Throughout this document, values are a machine-learned model's estimates of what the named functional would produce, not calculations or measurements. Some random noise has been added.

Turning to a monovacancy with three In substituted in its first shell in silicon with a single Na interstitial attached, the estimated HSE06 trap binding energy (last interstitial only, all species neutral, positive if trapped) amounts to about 1.30 eV.
In estimated HSE06, the neutral-pair binding energy (positive when the pair is more stable than its separate neutral parts) associated with H at a site normally held by O immediately neighbouring the W_i defect in GeO2 (P42/mnm) is 2.94 eV.
In the case of a vacancy whose nearest neighbours include two Se and two B in germanium, the total binding energy (neutral cluster relative to all its separate neutral parts, positive if bound) from estimated HSE06 is 4.5 eV.
According to estimated HSE06, the neutral-pair binding energy (positive when the pair is more stable than its separate neutral parts) for the F_N substitutional defect and interstitial Na on neighbouring sites in GaN (P63mc) equals 1.24 eV.
Method: estimated r2SCAN; property: segregation energy (final minus initial energy as the dopant leaves the semiconductor interior for the best interface site); structure: Be occupying one Si site at the interface of Si(110) with an overlayer of La2Ni3 (remark: an idealized interface); value: -1.39 eV.
Estimated neutral-state binding energy for the H-on-N substitution next to one Sb atom in place of a host Si atom in β-Si3N4 (estimated HSE06): 5.3 eV.
